Predictions of a model fitted to DFT for real and hypothetical materials (not first-principles results).

Ga4AsP3 in P-43m, interstitial H, in the growth that favours it most
functional: ML-r2SCAN with HSE06 band edges
remark: further charges may be stable
midgap formation energy: 2.23 eV

monoclinic Cu2CdGeSe2S2 in C2, Al substitutional on Ge
functional: an ML model of the study of a defect (r2SCAN, against HSE06's band edges)
remark: further charges may be stable
defect formation energy for a midgap Fermi level, minimized over the allowed atomic chemical potentials: 0.60 eV

Mg12SiGe3O4 in Im-3, Mg vacancy
functional: an ML model of the study of a defect (r2SCAN+rVV10, against HSE06's band edges)
remark: further charges may be stable
defect formation energy for a midgap Fermi level, minimized over the allowed atomic chemical potentials: 0.69 eV

ZrMo6O20 in C2, Cl on O's site, in the growth that favours it most
functional: ML-r2SCAN with HSE06 band edges
remark: further charges may be stable
midgap formation energy: 0.42 eV

trigonal mercury(II) sulfide in P3_221, Na substitutional on Hg
functional: an ML model of the study of a defect (r2SCAN+rVV10, against HSE06's band edges)
remark: further charges may be stable
defect formation energy for a midgap Fermi level, minimized over the allowed atomic chemical potentials: 0.48 eV

LuY3O6 in C2, Mg on Lu's site, in the growth that favours it most
functional: ML-r2SCAN with HSE06 band edges
remark: further charges may be stable
midgap formation energy: 0.43 eV

monoclinic Sc3CuGeSe7 in P2_1/c, Se vacancy, at the allowed chemical potentials that minimize its formation energy
functional: ML-r2SCAN with HSE06 band edges
remark: further charges may be stable
midgap formation energy: 1.45 eV

Dy4Y2Mo3Se12O6 in P-1, Mg on Y's site, in the growth that favours it most
functional: ML-r2SCAN with HSE06 band edges
remark: further charges may be stable
midgap formation energy: 0.98 eV

monoclinic C13H14ClNO2S2 in P2_1, Li substitutional on N, at the allowed chemical potentials that minimize its formation energy
functional: ML-r2SCAN with HSE06 band edges
remark: further charges may be stable
midgap formation energy: 1.62 eV

tetragonal Ag6SiO4(SO4) in I4_1/amd, P substitutional on Si
functional: an ML model of the study of a defect (r2SCAN, against HSE06's band edges)
remark: further charges may be stable
defect formation energy for a midgap Fermi level, minimized over the allowed atomic chemical potentials: 0.42 eV

orthorhombic Fr4Ba2Cd2SbAs3 in Cmc2_1, Cd vacancy, at the allowed chemical potentials that minimize its formation energy
functional: ML-r2SCAN+rVV10 with HSE06 band edges
remark: further charges may be stable
midgap formation energy: 1.13 eV

Ba2GeSb4S10 in P42/mbc, Eu on Sb's site, in the growth that favours it most
functional: ML-r2SCAN+rVV10 with HSE06 band edges
remark: further charges may be stable
midgap formation energy: 0.39 eV

monoclinic Bi7Nb3O18 in C2/m, Bi vacancy, at the allowed chemical potentials that minimize its formation energy
functional: ML-r2SCAN with HSE06 band edges
remark: further charges may be stable
midgap formation energy: 0.86 eV

triclinic CsSnSe3 in P-1, Ne interstitial defect, at the allowed chemical potentials that minimize its formation energy
functional: ML-r2SCAN+rVV10 with HSE06 band edges
remark: further charges may be stable
midgap formation energy: 0.76 eV

Cd5ZnO6 in C2/m, interstitial Ti
functional: an ML model of the study of a defect (r2SCAN, against HSE06's band edges)
remark: further charges may be stable
defect formation energy for a midgap Fermi level, minimized over the allowed atomic chemical potentials: -1.35 eV

triclinic AgZn3GaS5 in P1, N substitutional on S
functional: an ML model of the study of a defect (r2SCAN, against HSE06's band edges)
remark: further charges may be stable
defect formation energy for a midgap Fermi level, minimized over the allowed atomic chemical potentials: 2.35 eV

tetragonal Ca2ZnZrS5 in P-4, Ca vacancy, at the allowed chemical potentials that minimize its formation energy
functional: ML-r2SCAN+rVV10 with HSE06 band edges
remark: further charges may be stable
midgap formation energy: 1.28 eV

MgCN2 in R-3m, Cu on Mg's site, in the growth that favours it most
functional: ML-r2SCAN with HSE06 band edges
remark: further charges may be stable
midgap formation energy: 3.45 eV

rhombohedral Ga2MoN4 in R-3, Se substitutional on Mo
functional: an ML model of the study of a defect (r2SCAN+rVV10, against HSE06's band edges, with one trapped carrier's self-interaction removed)
remark: further charges may be stable
defect formation energy for a midgap Fermi level, minimized over the allowed atomic chemical potentials: 5.06 eV

Ra3Zn6Ag6Hg3Te2Se14 in Cm, interstitial Cu
functional: an ML model of the study of a defect (r2SCAN, against HSE06's band edges)
remark: further charges may be stable
defect formation energy for a midgap Fermi level, minimized over the allowed atomic chemical potentials: 0.63 eV

tetragonal MgBeSn2P4 in I-4, Al substitutional on Mg, at the allowed chemical potentials that minimize its formation energy
functional: ML-r2SCAN with HSE06 band edges
remark: further charges may be stable
midgap formation energy: 0.01 eV

orthorhombic lanthanum scandium oxide in Pnma, Sc interstitial, at the allowed chemical potentials that minimize its formation energy
functional: ML-r2SCAN with HSE06 band edges
remark: further charges may be stable
midgap formation energy: 0.74 eV

Ba4Sr6Ca5As10 in C2/c, Ca on Sr's site, in the growth that favours it most
functional: ML-r2SCAN+rVV10 with HSE06 band edges
remark: further charges may be stable
midgap formation energy: 0.13 eV

triclinic Bi2S6O21 in P-1, N substitutional on O, at the allowed chemical potentials that minimize its formation energy
functional: ML-r2SCAN+rVV10 with HSE06 band edges
remark: further charges may be stable
midgap formation energy: 2.13 eV

Mg3HgSe4 in P-43m, interstitial Ni, in the growth that favours it most
functional: ML-r2SCAN+rVV10 with HSE06 band edges
remark: further charges may be stable
midgap formation energy: 1.50 eV

monoclinic ZnAs2S6 in C2/c, Cl substitutional on S, at the allowed chemical potentials that minimize its formation energy
functional: ML-r2SCAN with HSE06 band edges
remark: further charges may be stable
midgap formation energy: 1.00 eV

monoclinic ordered Sc0.125Ga0.875N in Cm, Pt interstitial defect
functional: an ML model of the study of a defect (r2SCAN, against HSE06's band edges)
remark: further charges may be stable
defect formation energy for a midgap Fermi level, minimized over the allowed atomic chemical potentials: 6.53 eV

monoclinic Hg2Ge2AsP3 in C2, Lu substitutional on Hg, at the allowed chemical potentials that minimize its formation energy
functional: ML-r2SCAN with HSE06 band edges
remark: further charges may be stable
midgap formation energy: 1.59 eV

cubic Cd3BeS4 in P-43m, Be vacancy, at the allowed chemical potentials that minimize its formation energy
functional: ML-r2SCAN with HSE06 band edges
remark: further charges may be stable
midgap formation energy: 1.72 eV

cubic Ge(SeO3)2 in Pa-3, Cl substitutional on O, at the allowed chemical potentials that minimize its formation energy
functional: ML-r2SCAN with HSE06 band edges
remark: further charges may be stable
midgap formation energy: 2.39 eV

fluorite calcium difluoride, La substitutional on Ca, at the allowed chemical potentials that minimize its formation energy
functional: ML-r2SCAN with HSE06 band edges
remark: further charges may be stable
midgap formation energy: -2.24 eV

monoclinic C8H12O4S in P2_1, Co interstitial defect
functional: an ML model of the study of a defect (r2SCAN, against HSE06's band edges)
remark: further charges may be stable
defect formation energy for a midgap Fermi level, minimized over the allowed atomic chemical potentials: 3.24 eV